Estimates, from a fitted model

For each compound: ML-estimated energy gap [eV]; ML-estimated volume per atom [Å³]; ML-estimated Debye characteristic temperature [K]
La₃O₄ 4.65, 16.9, 329
Si0.88Ge0.12 1.03, 20, 554
Ga1.5Cu0.5Se2.85 1.68, 23, 251
In₂Se₂.₄₃Te₀.₅₇ 1.48, 31, 167
Na2In2SiSe6 2.64, 28, 176
Tl₃As₀.₉₅P₀.₀₅Se₃ 1.36, 29, 103
In₀.₃Y₀.₇BrO 4.46, 21, 240
CuGa₀.₅In₀.₅SiS₄ 2.61, 20, 310
Zn₀.₈₅Mg₀.₁₅Te 2.42, 29, 216
Bi₃AsS₃ 0.74, 26, 174
Al₀.₉₉Zn₀.₀₁Sb₀.₉₉Se₀.₀₁ 1.64, 29, 289
Cd₀.₀₆Hg₀.₉₄S 1.36, 25, 150
Hg₃PAgSe₆ 1.22, 26, 149
Al₀.₄In₀.₆Mo₄S₈ 0.61, 18.3, 349
ZrS₁.₈₁Te₀.₁₉ 1.07, 24, 266
Zr₀.₀₈Ti₀.₉₂S₃ [#11] 1.07, 18.5, 332
Tb0.85La0.15N [Fm-3m] 1.36, 15.5, 442
Yb₃CeS₆ 1.44, 23, 272
HLa2CoO6 1.37, 11.8, 366
Hf₂.₉₂Zr₀.₀₈N₄ [#220] 1.86, 10.8, 457
VOBr3 [Pnma] 1.70, 27, 139
Zn2SnSe4 [I-4] 1.78, 25, 228
LaLuO₉Se₂ 5.16, 13.8, 349
Cs1.99K0.01AgBiBr6 [Fm-3m] 2.13, 36, 136